{"formula": "HgLi2SI2", "sg": "Cmc21", "xc": "ML-DFT-r2SCAN", "r2SCAN gap without the coupling [eV]": 3.26}
{"formula": "SrLuF5", "sg": "C2/c", "xc": "ML-DFT-r2SCAN", "r2SCAN gap without the coupling [eV]": 7.84}
{"formula": "Ta(NH3)3Cl5", "sg": "P21/c", "xc": "ML-DFT-r2SCAN", "r2SCAN gap without the coupling [eV]": 3.22}
{"formula": "Cd4KAsP2", "sg": "R-3m", "xc": "ML-DFT-r2SCAN", "r2SCAN gap without the coupling [eV]": 0.24}
{"formula": "BiInPd2Zr2", "sg": "I-42d", "xc": "ML-DFT-r2SCAN", "r2SCAN gap without the coupling [eV]": 0.52}
{"formula": "Na7N2I", "sg": "R3m", "xc": "ML-DFT-r2SCAN", "r2SCAN gap without the coupling [eV]": 0.86}
{"formula": "Rb5NaGe2PbS10", "sg": "Ibam", "xc": "ML-DFT-r2SCAN", "r2SCAN gap without the coupling [eV]": 1.72}
{"formula": "Sr5In2P6", "sg": "Pbam", "xc": "ML-DFT-r2SCAN", "r2SCAN gap without the coupling [eV]": 0.63}
{"formula": "U3W2S5O30", "sg": "C2", "xc": "ML-DFT-r2SCAN", "r2SCAN gap without the coupling [eV]": 2.28}
{"formula": "Ca2OAtF", "sg": "C2/m", "xc": "ML-DFT-r2SCAN", "r2SCAN gap without the coupling [eV]": 3.26}
{"formula": "KSr2Cl5", "sg": "P21/c", "xc": "ML-DFT-r2SCAN", "r2SCAN gap without the coupling [eV]": 6.10}
{"formula": "AlSrLiSe3", "sg": "Cmcm", "xc": "ML-DFT-r2SCAN", "r2SCAN gap without the coupling [eV]": 2.31}
{"formula": "NaH5C6Se4N8O15", "sg": "P21/c", "xc": "ML-DFT-r2SCAN", "r2SCAN gap without the coupling [eV]": 2.37}
{"formula": "Ca6Bi2B12O27", "sg": "R3", "xc": "ML-DFT-r2SCAN", "r2SCAN gap without the coupling [eV]": 4.45}
{"formula": "INbO4", "sg": "I41md", "xc": "ML-DFT-r2SCAN", "r2SCAN gap without the coupling [eV]": 1.73}
{"formula": "Cs2O2F6", "sg": "P1", "xc": "ML-DFT-r2SCAN", "r2SCAN gap without the coupling [eV]": 1.51}
{"formula": "Rb7O2BrCl2", "sg": "Imm2", "xc": "ML-DFT-r2SCAN", "r2SCAN gap without the coupling [eV]": 1.16}
{"formula": "ReNb3Br7", "sg": "P3m1", "xc": "ML-DFT-r2SCAN", "r2SCAN gap without the coupling [eV]": 0.75}
{"formula": "ThNa2Te3", "sg": "C2/m", "xc": "ML-DFT-r2SCAN", "r2SCAN gap without the coupling [eV]": 2.04}
{"formula": "ScY3Te6", "sg": "Cmc21", "xc": "ML-DFT-r2SCAN", "r2SCAN gap without the coupling [eV]": 1.06}
{"formula": "TaK3Po3Se", "sg": "P-31m", "xc": "ML-DFT-r2SCAN", "r2SCAN gap without the coupling [eV]": 1.31}
{"formula": "SnK3Po3", "sg": "P21/c", "xc": "ML-DFT-r2SCAN", "r2SCAN gap without the coupling [eV]": 1.23}
{"formula": "GeH2C8NF5", "sg": "P21/m", "xc": "ML-DFT-r2SCAN", "r2SCAN gap without the coupling [eV]": 2.16}
{"formula": "Mg2LiSbP", "sg": "P21", "xc": "ML-DFT-r2SCAN", "r2SCAN gap without the coupling [eV]": 0.55}
{"formula": "Rb2N3I", "sg": "P4/mbm", "xc": "ML-DFT-r2SCAN", "r2SCAN gap without the coupling [eV]": 4.69}
{"formula": "Be2AgNaF6", "sg": "C2/c", "xc": "ML-DFT-r2SCAN", "r2SCAN gap without the coupling [eV]": 3.48}
{"formula": "C17H20Br2O", "sg": "P21", "xc": "ML-DFT-r2SCAN", "r2SCAN gap without the coupling [eV]": 3.58}
{"formula": "Zn2PbBaO2S2", "sg": "P3m1", "xc": "ML-DFT-r2SCAN", "r2SCAN gap without the coupling [eV]": 2.70}
{"formula": "Mn2ScNaBr8", "sg": "P2/m", "xc": "ML-DFT-r2SCAN", "r2SCAN gap without the coupling [eV]": 2.57}
{"formula": "UZnBa2S6", "sg": "P21/c", "xc": "ML-DFT-r2SCAN", "r2SCAN gap without the coupling [eV]": 1.01}
{"formula": "CsNpSbO6", "sg": "Imma", "xc": "ML-DFT-r2SCAN", "r2SCAN gap without the coupling [eV]": 1.59}
{"formula": "Ca3Y4BeCu3AgO12", "sg": "P21/c", "xc": "ML-DFT-r2SCAN", "r2SCAN gap without the coupling [eV]": 2.43}